Output of a DFT surrogate for possibly hypothetical materials (not calculations):

ML-r2SCAN meta-GGA gives Ba2Sr3As10Pd10 (R-3m) (remark: without LO-TO splitting) a top optical phonon of 242 cm⁻¹.
ML-r²SCAN with HSE06 band edges gives a Co atom occupying an O lattice site in cubic ZnRh<sub>2</sub>O<sub>4</sub> (zinc rhodate) (Fd-3m) (remark: further charges may be stable) a transition level above valence band (0/-1) of 2.04 eV.
ML-r2SCAN meta-GGA gives the (2-1-16) surface of CaSiO3 (R-3) a surface energy of 0.77 J/m².
ML-r²SCAN+rVV10 gives amorphous Si54Ta39O7 at 2.502 g/cm³ (remark: a learned potential made the glass) a formation energy of -0.18 eV/atom.
ML-HSE06 + spin-orbit coupling predicts that the Ge<sub>0.21875</sub>Si<sub>0.78125</sub>/Ge<sub>0.75</sub>Si<sub>0.25</sub> heterojunction, pseudomorphic on Ge(001) (remark: this method failed a lab check) has a hole barrier from the first layer into the second of -0.26 eV.
ML-r²SCAN with HSE06 band edges predicts that a Li self-interstitial in rhombohedral YLiS<sub>2</sub> (R-3m) (in the growth that favours it most) (remark: further charges may be stable) has a formation energy with Fermi level in mid gap of -0.57 eV.
ML-HSE06 hybrid DFT gives a vanadium-on-Cu antisite defect in monoclinic VCu<sub>2</sub>KSe<sub>4</sub> (C2) (remark: further charges may be stable) a transition level above valence band (0/-1) of 1.32 eV.
ML-HSE06 hybrid DFT predicts that a N atom occupying an O lattice site in tetragonal RbAlO<sub>2</sub> (rubidium aluminate) (I-42d) (remark: further charges may be stable) has a transition level above valence band (0/-1) of 3.12 eV.
ML-r²SCAN+rVV10 with HSE06 band edges predicts that I41/amd BaCu2O2(001) on Fm-3m KBr(100) has a valence offset (film less substrate) of 2.48 eV.
ML-HSE06, on the structure from PBE0 predicts that trigonal Au<sub>3</sub>AcO<sub>6</sub> (P-3) has an electronic permittivity in HSE06 of 5.00.
an ML model of the study of a defect (r²SCAN+rVV10, against HSE06's band edges, with one trapped carrier's self-interaction removed) gives an Ag atom occupying a W lattice site in rhombohedral W<sub>7</sub>O<sub>6</sub>F<sub>30</sub> (R-3) (remark: further charges may be stable) a defect's formation energy in mid-gap, under the growth that favours it of 5.15 eV.
ML-r²SCANh gives monoclinic Bi<sub>2</sub>SbAsO<sub>8</sub> (P2<sub>1</sub>) a static permittivity of 25.4.